# A fitted model's guesses for possibly hypothetical materials (not first-principles results)

ML-DFT-r2SCAN predicts that the (20-21) surface of PrHo2Ga3O9 [P63cm] (remark: 4f levels left out) has an ionization potential (IP) of 5.9 eV. ML-r2SCAN+U+rVV10 predicts that the monoclinic CaCr2Mo2O9(11-4) surface [No. 14] has an ionization potential (IP) of 5.4 eV. ML-r2SCAN+rVV10 gives the monoclinic AgCsHfSe3(10-1) surface [No. 11] an ionization potential (IP) of 2.3 eV. ML-DFT-r2SCAN predicts that the monoclinic GdLa2O5(100) surface [No. 14] has an ionization potential (IP) of 4.7 eV. ML-DFT-r2SCAN predicts that the monoclinic O9P3Ru(110) surface [No. 15] has an ionization potential (IP) of 6.6 eV. ML-r2SCAN+rVV10 predicts that the (01-1) surface of Tl2PdSb4Se6S2 [P-1] has an ionization potential (IP) of 5.2 eV. ML-DFT-r2SCAN predicts that the monoclinic cobalt(II) niobate(100) surface [No. 12] has an ionization potential (IP) of 5.8 eV. ML-DFT-r2SCAN predicts that the trigonal Ni3O5Zr(0001) surface [No. 143] has an ionization potential (IP) of 5.0 eV.